Surrogate-model predictions

When a H interstitial beside Be at a C site in 4H-SiC is calculated with ML-HSE06, the neutral binding energy is 3.62 eV.

When a complex of silver replacing a silicon atom and substitutional strontium on the silicon sublattice in low quartz (SiO2) is calculated with ML-predicted HSE06, the binding energy (positive if they attract) (between neutral defects) is 2.92 eV.

We ran ML-predicted HSE06 hybrid DFT on a defect pair of interstitial vanadium and interstitial F in baddeleyite-type HfO₂ (remark: shallow levels aren't counted) and found that its transition level above valence band (+1/0) is 3.54 eV.

When the -5 state of Ag substituting Al and migrating via a Al vacancy in Al2O3 (space group R-3c) (corundum) is calculated with estimated r2SCAN, the kinetic barrier to long-range diffusion is 2.32 eV.

We ran surrogate HSE06 on Sc occupying one Zn site with interstitial C as its nearest neighbour in B4 ZnO and found that its binding energy (positive if they attract) (Fermi level at the valence band's top) is -1.09 eV.

When one Si atom in an interstitial position in the first coordination shell of Mn at an interstitial site in diamond cubic Si is calculated with estimated HSE06, the reaction energy gain for Mn_i(0) + Si_i(-1) → Mn_i–Si_i(-1) is 2.33 eV.

When Sr on Ga's site next to Y on Ga's site in alpha-GaN is calculated with ML-estimated HSE06, the complex binding energy with E_F at mid-gap is -0.06 eV.

When the complex formed by a magnesium-on-gallium substitution and an interstitial vanadium atom in cubic GaP is calculated with ML-DFT-HSE06, the pair binding energy for Fermi energy at mid-gap (> 0 is attractive) is 0.67 eV.

We ran ML-HSE06 on the 0 state of interstitial He in ZrO2 (tetragonal) and found that its energy barrier for diffusion (excluding formation) is 1.28 eV.